Surrogate-model predictions

ML-HSE gives a Be–Y defect pair (BeHf–YHf) in HfO2 (hafnium(IV) oxide) [No. 29] a pair binding energy (neutral defects, isolated defects minus complex) of 1.45 eV.